Calculated results with some random noise added

w-aluminium nitride, magnesium–vacancy defect pair (Mg_Al–V_Al) by approximate HSE (remark: Mg_Al–v_Al can rearrange into a lower defect) → transition level above valence band (-2/-3) 3.03 eV
wurtzite gallium mononitride, carbon–sulfur defect pair (C_Ga–S_N) by approximate HSE → transition level above valence band (+2/+1) 2.78 eV
orthorhombic HfO2 (hafnium(IV) oxide) (space group Pca21), substitutional lutetium impurity at the hafnium site (Lu_Hf) by approximate HSE (remark: the host may rearrange around Lu_Hf(+1)) → transition level above valence band (+1/0) 0.92 eV
theta-aluminum(III) oxide (space group C2/m), vacancy–vacancy defect pair (V_Al–V_O) by approximate HSE → transition level above valence band (-1/-2) 5.17 eV